Machine-learning estimates for materials that may not exist (not simulated directly).

According to ML-r2SCAN+rVV10, the TiN (100)/Ba₂MgWO₆ (100) interface (remark: this method failed a lab check) has a work of separation of 2.25 J/m².
According to ML-r2SCAN, a (202̄1) slab of Ta₂V₃Ir [#194] has a surface energy of 3.15 J/m2.
At the ML-r2SCAN0 level, LaPdF₇ [#14] shows an electronic permittivity of 2.47.
According to ML-r2SCAN+rVV10, CsGeBr₄ [#12] has a mean electron mass of 1.01 m_e.
According to ML-r2SCAN on a learned potential's paths, Ru diffusion via vacancies in Ru₅P₄ [#87] (path: the easiest) has a migration barrier of 3.02 eV.
At the ML-r2SCAN level, RhCu₂Al₄ [#65] shows a shear modulus of 80 GPa.
At the ML-r2SCAN+rVV10 level, C₁₆H₁₃IN₂S [#2] shows a shear modulus of 4.65 GPa.
According to ML-r2SCAN, amorphous SiO₂/HfO₂ with a mixed-oxide dipole layer (75% Sr, 25% Sm) (remark: a learned potential made the glass; this method failed a lab check; the HfO2 is largely crystalline) has a threshold shift of -1.026 V.